Values estimated by a neural network for real and hypothetical materials (not first-principles results).

[ML-r2SCAN] PdNi4 (R-3m), interchange of one Ni atom and one Pd atom, charge: 0: energy to exchange two nearby atoms = -0.03 eV
[ML-r2SCAN] Hf2AsC (P63/mmc), As and Hf on each other's sites, charge: 0: energy to exchange two nearby atoms = 7.84 eV
[ML-r2SCAN] WBa3Rb5Sb3O16 (P1), interchange of one W atom and one Ba atom, charge: 0: energy to exchange two nearby atoms = 5.16 eV
[ML-r2SCAN] TaTiWC2 (P4/nmm), C and W on each other's sites, charge: 0: energy to exchange two nearby atoms = 10.75 eV
[ML-r2SCAN] RaSrPt2O6 (I4mm), Ra and Sr on each other's sites, charge: 0: energy to exchange two nearby atoms = 0.03 eV
[ML-r2SCAN] dinickel germanide (Pnma), interchange of one Ni atom and one Ge atom, charge: 0: energy to exchange two nearby atoms = 1.99 eV
[ML-r2SCAN] Cu7Co (I4/mmm), Co and Cu on each other's sites, charge: 0: energy to exchange two nearby atoms = -0.12 eV
[ML-r2SCAN] Rh3Sn6Hf2 (Cccm), interchange of one Rh atom and one Sn atom, charge: 0: energy to exchange two nearby atoms = 1.80 eV
[ML-r2SCAN] C6H8O4Zn (P-1), interchange of one C atom and one H atom, charge: 0: energy to exchange two nearby atoms = 1.44 eV
[ML-r2SCAN] Be4WN4 (R3m), W and Be on each other's sites, charge: 0: energy to exchange two nearby atoms = 4.90 eV
[ML-r2SCAN] Hf4GaN3 (P6_3/mmc), interchange of one Ga atom and one Hf atom, charge: 0: energy to exchange two nearby atoms = 4.26 eV
[ML-r2SCAN] ordered LiSn0.5Si0.5S2 (I-42m), interchange of one Li atom and one S atom, charge: 0: energy to exchange two nearby atoms = 3.00 eV
[ML-r2SCAN] CrOs2P (Fm-3m), interchange of one Os atom and one Cr atom, charge: 0: energy to exchange two nearby atoms = 0.95 eV
[ML-r2SCAN+rVV10] PbY2S3O2 (R-3m), interchange of one S atom and one O atom, charge: 0: energy to exchange two nearby atoms = 2.67 eV
[ML-r2SCAN+rVV10] magnesium telluride (P6_3/mmc), interchange of one Mg atom and one Te atom, charge: 0: energy to exchange two nearby atoms = 6.73 eV
[ML-r2SCAN] In2Pd2Sr3 (Pbcm), interchange of one In atom and one Pd atom, charge: 0: energy to exchange two nearby atoms = 0.77 eV
[ML-r2SCAN] strontium disilicide (P4_2/mmc), interchange of one Sr atom and one Si atom, charge: 0: energy to exchange two nearby atoms = 3.79 eV
[ML-r2SCAN] Mo14VNb (Cmmm), interchange of one Nb atom and one Mo atom, charge: 0: energy to exchange two nearby atoms = -0.06 eV
[ML-r2SCAN] Zn2Al2Ba3 (Immm), interchange of one Al atom and one Zn atom, charge: 0: energy to exchange two nearby atoms = 0.03 eV
[ML-r2SCAN] hafnium digermanide (P3m1), interchange of one Ge atom and one Hf atom, charge: 0: energy to exchange two nearby atoms = 3.22 eV
[ML-r2SCAN] zinc tin phosphide (I-42d), interchange of one Sn atom and one Zn atom, charge: 0: energy to exchange two nearby atoms = 0.90 eV
[ML-r2SCAN] SbTa3 (Pm-3m), interchange of one Sb atom and one Ta atom, charge: 0: energy to exchange two nearby atoms = 1.88 eV
[ML-r2SCAN] iron rhodium (P4/mmm), interchange of one Fe atom and one Rh atom, charge: 0: energy to exchange two nearby atoms = 0.63 eV
[ML-r2SCAN] ordered Al0.25In0.75Pt (P2_13), interchange of one Al atom and one Pt atom, charge: 0: energy to exchange two nearby atoms = 1.60 eV